Estimated by a model fitted to DFT

diamond cubic Si in Fd-3m, nearest-neighbour configuration of an extra Be atom between lattice sites and Na occupying one Si site by surrogate HSE06 -> complex binding energy with E_F at the valence band's top 1.03 eV
2H-AlN, complex of chlorine at a nitrogen site and zirconium replacing an aluminum atom by estimated HSE06 (remark: shallow levels aren't counted) -> ε(+2/+1) − E_V 3.7 eV
monoclinic HfO2, nearest-neighbor pair of an extra, interstitial oxygen atom and a lutetium atom occupying a hafnium site by surrogate HSE06 -> neutral complex dissociation energy 1.04 eV
3C-SiC in F-43m, N on Si's site next to Sc on C's site by ML-estimated HSE06 -> complex binding energy, N_Si(+1) + Sc_C(0) → N_Si–Sc_C(+1) 2.46 eV
zircon-type HfSiO4, Ag_Hf-P_O pair by ML-estimated HSE06 (remark: shallow levels aren't counted) -> position of the 0/-1 level above the VBM 3.1 eV
rutile TiO2 in P42/mnm, Si on Ti's site next to interstitial vanadium (V, which isn't a vacancy) by ML-HSE06 (remark: shallow levels aren't counted) -> E_CBM - E(+/0) 0.33 eV
c-In2O3, Cl_i interstitial beside a Mg atom occupying an In site by ML-estimated HSE06 (remark: shallow levels aren't counted) -> +1/0 level, VBM-referenced 0.45 eV
alpha-Al2O3, single Cu interstitial with W occupying one Al site as its nearest neighbour by ML-HSE06 (remark: shallow levels aren't counted) -> (+4/+3) level measured from the valence band maximum 2.08 eV
zinc-blende AlAs in F-43m, 1NN complex of substitutional Te on the As site with Mn at an interstitial site by ML-estimated HSE06 -> binding energy with the Fermi level at the conduction band's bottom 0.19 eV
InP in F-43m, +1 state of Mn on interstitial sites, zinc-blende by ML-r2SCAN -> migration barrier 0.66 eV
monoclinic ZrO2, Ni on Zr's site next to S on O's site by ML-predicted HSE06 -> binding energy (positive if they attract) (Ni_Zr(0) + S_O(+2) → Ni_Zr–S_O(+2)) 3.34 eV
β-Ga2O3, B on Ga's site next to interstitial Cr by ML-estimated HSE06 -> binding energy for all-neutral constituents 0.77 eV
wurtzite GaN, complex of indium on the gallium site and a gallium vacancy by ML-estimated HSE06 -> pair binding energy (In_Ga(0) + v_Ga(+1) → In_Ga–v_Ga(+1)) 0.08 eV
zinc-blende ZnS, nearest-neighbour configuration of an interstitial Ni atom and interstitial S by ML-estimated HSE06 (remark: shallow levels aren't counted) -> ε(+2/+1) − E_V 0.7 eV
c-BN, Sc_B-F_i complex by surrogate HSE06 -> complex binding energy for total charge -1 1.05 eV
rutile GeO2, complex of aluminum in place of one germanium atom and magnesium in place of one germanium atom by ML-HSE06 (remark: shallow levels aren't counted) -> position of the -2/-3 level above the VBM 1.84 eV